Surrogate-model predictions

{"formula": "4H-SiC", "sg": "P63mc", "case": "Sb on Si's site next to Si on C's site", "xc": "ML-predicted hybrid DFT (HSE06)", "Eb (positive means attraction) for (Sb_Si–Si_C)⁺ formed from Sb_Si⁺ + Si_C⁰ [eV]": 0.16}
{"formula": "polar orthorhombic HfO₂", "sg": "Pca2₁", "case": "I-on-O substitution neighboring a Hf monovacancy", "xc": "estimated hybrid DFT (HSE06)", "Eb (positive means attraction) for (I_O–V_Hf)³⁺ formed from I_O³⁺ + V_Hf⁰ [eV]": 5.5}